Machine-learning estimates, not calculations

ML-estimated r2SCAN+rVV10 gives a film of PbSe (100) on Cu2WS4 (001) an ideal work of separation of 0.31 J/m².